formula & functional & remark & electron barrier height [eV] \\
\hline
ML ZrSe$_{2}$ in contact with TaC (100) & ML-r2SCAN+rVV10 with HSE06 band edges & this method failed a lab check & 0.23 \\
ML MoSe$_{2}$ in contact with Ti$_{2}$CCl$_{2}$ & ML-r2SCAN+rVV10 with HSE06 band edges & this method failed a lab check & 0.92 \\
ML BiOBr in contact with As (0001) & ML-r2SCAN+rVV10 with HSE06 band edges & this method failed a lab check & -0.14 \\
ML MoTe$_{2}$ in contact with Ti$_{2}$CCl$_{2}$ & ML-r2SCAN+rVV10 with HSE06 band edges & this method failed a lab check & 0.96 \\
ML SnS in contact with Re (0001) & ML-r2SCAN+rVV10 with HSE06 band edges & this method failed a lab check & 0.91 \\
ML HfSe$_{2}$ in contact with PtTe$_{2}$ & ML-r2SCAN+rVV10 with HSE06 band edges & this method failed a lab check & 0.22 \\
ML Bi$_{2}$Se$_{3}$ in contact with TiSe$_{2}$ & ML-r2SCAN+rVV10 with HSE06 band edges & this method failed a lab check & 0.00 \\
ML PtSe$_{2}$ in contact with NbC (100) & ML-r2SCAN+rVV10 with HSE06 band edges & this method failed a lab check & 0.55 \\
ML SnS in contact with Bi (01$\bar{1}$2) & ML-r2SCAN+rVV10 with HSE06 band edges & this method failed a lab check & 1.01 \\
ML h-BN in contact with In (101) & ML-r2SCAN+rVV10 with HSE06 band edges & this method failed a lab check & 2.52 \\
monolayer α-In2Se3 (tetrahedral In down) on CoSi2(110) & ML-r2SCAN+rVV10 with HSE06 band edges & this method failed a lab check & 0.42 \\
ML BiOI in contact with Ti$_{2}$CCl$_{2}$ & ML-r2SCAN+rVV10 with HSE06 band edges & this method failed a lab check & -0.04 \\
ML WSi$_{2}$N$_{4}$ in contact with Pd (110) & ML-r2SCAN+rVV10 with HSE06 band edges & this method failed a lab check & 1.00 \\
monolayer PtTe2 on VS2 & ML-r2SCAN+rVV10 with HSE06 band edges & this method failed a lab check & 0.91 \\
ML ZrS$_{2}$ in contact with Pt$_{3}$Sn (111) & ML-r2SCAN+rVV10 with HSE06 band edges & this method failed a lab check & 0.47 \\
ML GaTe in contact with HfTe$_{2}$ & ML-r2SCAN+rVV10 with HSE06 band edges & this method failed a lab check & 1.28 \\
ML GaSe in contact with Nb$_{2}$CS$_{2}$ & ML-r2SCAN+rVV10 with HSE06 band edges & this method failed a lab check & 2.23 \\
ML InSe in contact with Ni (100) & ML-r2SCAN+rVV10 with HSE06 band edges & this method failed a lab check & 0.58 \\
ML SnSe$_{2}$ in contact with Co (0001) & ML-r2SCAN+rVV10 with HSE06 band edges & this method failed a lab check & 0.12 \\
monolayer MoSi2N4 on TiC(100) & ML-r2SCAN+rVV10 with HSE06 band edges & this method failed a lab check & 0.77 \\
monolayer WSSe (S side down) on In(101) & ML-r2SCAN+rVV10 with HSE06 band edges & this method failed a lab check & 0.25 \\
ML WSSe (S side down) in contact with Sb (0001) & ML-r2SCAN+rVV10 with HSE06 band edges & this method failed a lab check & 0.26 \\
monolayer ZrNCl on Ag(111) & ML-r2SCAN+rVV10 with HSE06 band edges & this method failed a lab check & 0.12 \\
ML HfSe$_{2}$ in contact with Co (0001) & ML-r2SCAN+rVV10 with HSE06 band edges & this method failed a lab check & 0.20 \\